Surrogate-model predictions

At the estimated r2SCAN level, Ni in interstitial configuration with charge +1 in SiC (3C) shows a migration barrier of 1.87 eV.
According to ML-estimated HSE06, As on C's site next to interstitial Ni in cubic diamond (C) (remark: shallow levels aren't counted) has a +1/0 charge-state transition energy above the VBM of 2.64 eV.
At the ML-predicted HSE06 level, a nearest-neighbor pair of a Zn_Mg substitution and substitutional arsenic on the oxygen sublattice in MgO in Fm-3m (remark: shallow levels aren't counted) shows a ε(+1/0) − E_V of 2.18 eV.
At the surrogate HSE06 level, Li on Ga's site next to interstitial O in wurtzite GaN shows a binding energy (Fermi level at the conduction band's bottom) of -0.4 eV.
At the ML-estimated HSE06 level, the first-neighbour pair formed by the Sr_Hf substitutional defect and a single Be atom replacing Hf in HfZrO4 in Pc (an ordered alloy) shows a defect-pair binding energy for Be_Hf(0) + Sr_Hf(0) → Be_Hf–Sr_Hf(0) of 2.07 eV.
At the estimated HSE06 level, an extra, interstitial Ni atom beside Ti replacing a Mo atom in 2H-MoS2 in P63/mmc shows a neutral binding energy of 1.48 eV.
At the ML-r2SCAN level, Hf migration by the interstitial mechanism in GaAs in F-43m (zinc-blende, charge +2) shows an activation energy for migration of 1.67 eV.
At the ML-r2SCAN level, mobile interstitial Si with charge +2 in wurtzite AlN shows a long-range migration barrier of 1.35 eV.